# Output of a DFT surrogate for materials that may not exist

[ML-DFT-r2SCAN] Zr4C2As (space group No. 63): bulk over shear modulus = 1.60
[ML-DFT-r2SCAN] Ba2BeSi (space group No. 38): interband ε2 (1.25 eV) = 13.3